Calculated results with some random noise added

gallium nitride, (Li_Ga–Mn_Ga) defect complex by approximate HSE06 hybrid DFT -> (2-/3-) thermodynamic transition level above the valence band edge 2.8 eV
low quartz (silica), (As_Si–B_Si) defect complex by approximate HSE06 hybrid DFT -> pair binding energy (positive = bound) for As_Si^• + B_Si^× → (As_Si-B_Si)^• 0.51 eV
monoclinic HfO2 (space group P21/c), N on O's site next to interstitial Li by approximate HSE06 hybrid DFT (remark: N_O–Li_i(+5) may not be converged) -> (5+/3+) thermodynamic transition level above the valence band edge 1.55 eV
zinc-blende GaAs (space group F-43m), Ga on As's site next to Te on As's site by approximate HSE06 hybrid DFT -> pair binding energy (positive = bound) for Ga_As^× + Te_As^• → (Ga_As-Te_As)^• 0.42 eV
2H-molybdenum disulfide (space group P63/mmc), (Ta_Mo–H_i) defect complex by approximate HSE06 hybrid DFT -> pair binding energy (positive = bound) for neutral defects 1.53 eV
β-silicon nitride, (Ti_Si–H_i) defect complex by approximate HSE06 hybrid DFT (remark: some electrons of Ti_Si–H_i(-3) may be the host's own) -> (2-/3-) thermodynamic transition level above the valence band edge 5.78 eV
wurtzite ZnO (space group P63mc), Ga on Zn's site next to S on O's site by approximate HSE06 hybrid DFT -> pair binding energy (positive = bound) for Ga_Zn^• + S_O^× → (Ga_Zn-S_O)^• -0.25 eV
ordered Hf0.5Zr0.5O2 (space group Pc), (N_O–Y_Hf) defect complex, ordered alloy structure by approximate HSE06 hybrid DFT (remark: N_O–Y_Hf(+1) is lower with its parts further apart) -> (+/0) thermodynamic transition level above the valence band edge 2.09 eV